ML estimates for possibly hypothetical materials (not calculations):

| formula | symmetry | system | method | remark | result |
|---|---|---|---|---|---|
| Sn(100) on SrHfO3(001) (orthorhombic perovskite structure) | - | - | ML-r2SCAN+rVV10 with HSE06 band edges | - | n-type barrier height 1.86 eV |
| Cd5(TaO4)3Br | No. 176 | - | ML-r²SCAN | - | electron effective mass m* 0.41 mₑ |
| Co3NiGa4 | No. 47 | - | ML-r²SCAN | - | shear modulus 83 GPa |
| monolayer ZrSe2 on ZrN(100) | - | - | ML-r2SCAN+rVV10 | - | work of separation without relaxation 1.64 J m⁻² |
| amorphous Al0.7Sc0.3O1.09N0.27 on InAs | - | - | ML-r2SCAN with hybrid band edges | a learned potential made the glass; this method failed a lab check | electron tunneling barrier 3.28 eV |
| AlSb | No. 225 | - | ML-r2SCAN+rVV10 | - | estimated band gap Eg 0.00 eV |
| bilayer of SO2 | - | - | ML-r2SCAN+rVV10 | this method failed a lab check | work of adhesion (Wad) 0.193 J m⁻² |
| Li2Tl3Sb5Se10 | No. 5 | temperature: 300 | ML-r2SCAN+rVV10 | - | κL (avg., isotopically pure, 300 K, r2SCAN-BTE) 0.36 W m⁻¹ K⁻¹ |
| BeHgCd2S4 | No. 121 | - | ML-r2SCAN+rVV10 | - | effective hole mass 0.88 mₑ |
| La4Gd4Cu4ZrTiO20 | No. 2 | - | ML-r2SCAN+U | - | heat of formation -3.10 eV atom⁻¹ |
| Sn4GeTe5 | No. 79 | - | ML-r2SCAN+rVV10 | - | B0 39.4 GPa |
| Sr2RhBr3 | No. 71 | neutral bromine vacancy (VBr), Br-rich regime | ML-r2SCAN+rVV10 | - | defect formation enthalpy ΔHf 3.52 eV |
| DyAgO2(0001) | No. 166 | - | ML-r²SCAN | 4f levels left out | E_vac − E_VBM 4.37 eV |
| TaNbNi2Te3Se | No. 62 | - | ML-r2SCAN+rVV10 | - | heat of formation -0.53 eV atom⁻¹ |
| La4AgZn3 | P4/mmm | (111) surface | ML-r²SCAN | - | surface energy σ 0.94 J m⁻² |
| Ti3Cu3Ni4O18 | No. 12 | - | ML-r2SCAN+U | - | B0 196 GPa |
| SrGa4O7 | Pmn21 | - | ML-r²SCAN | without LO-TO splitting | highest phonon wavenumber at q = 0 (without LO–TO splitting) 812 cm^-1 |
| Al0.125Ga0.875N/In0.3125Al0.6875N heterojunction, coherently strained to (0001)-oriented GaN | - | - | ML-HSE06 + SOC | this method failed a lab check | conduction band lineup (In0.3125Al0.6875N measured from Al0.125Ga0.875N) -0.35 eV |
| orthorhombic ScGe(010)/cubic Cu3VS4(110) interface | - | - | ML-r2SCAN+rVV10 | this method failed a lab check | ideal work of separation (W_sep) 1.52 J m⁻² |
| ZrSi on AlN(0001) | - | - | ML-r2SCAN with HSE06 band edges | this method failed a lab check | n-type barrier height 2.51 eV |
| Pm-3m ScAl3(100) on Pm-3m TbHg(100) | - | - | ML-r2SCAN+rVV10 | this method failed a lab check | ideal work of separation (W_sep) 2.72 J m⁻² |
| Al7CoCu3Ni6As3(150) | No. 44 | - | ML-r²SCAN | - | surface energy σ 1.45 J m⁻² |
| Ru | No. 217 | dilute-limit Si incorporation | ML-r²SCAN | - | solution energy relative to the elemental solute -0.72 eV |
| Ba2MgSi2O7 | P-421m | Eu on Ba's site, in the growth that favours it most | ML-r2SCAN with HSE06 band edges | further charges may be stable | defect formation energy at mid-gap 0.08 eV |
| Bi2MnHfS6 | Pbcn | (110) surface, from the bulk band edges | ML-r2SCAN+rVV10 | - | E_vac − E_VBM 5.46 eV |
| Tl2Cr2GeSe6 | No. 12 | - | ML-r2SCAN+rVV10 | - | heat of formation -0.60 eV atom⁻¹ |
| Mg4Nb2O9 | No. 165 | aluminum-for-magnesium substitution (AlMg) | ML-DD-RSH-CAM | further charges may be stable | trap level Et − Ev (+1/0) 5.45 eV |
| Mg2MnSnO6 | No. 146 | - | ML-r²SCAN | - | estimated band gap Eg 2.39 eV |
| LaAlO3 | No. 167 | nitrogen-for-oxygen substitution (NO) | ML-r2SCAN with HSE06 band edges | further charges may be stable | trap level Et − Ev (+1/0) 1.36 eV |
| YCu | Pm-3m | (110) surface | ML-r2SCAN+rVV10 | - | surface energy σ 1.34 J m⁻² |
| RhAg3Ge3As(011) | No. 6 | - | ML-RPBE | - | RPBE adsorption energy of N 1.27 eV |
| SbTe2(010) | No. 11 | - | ML-r²SCAN | - | WF 4.74 eV |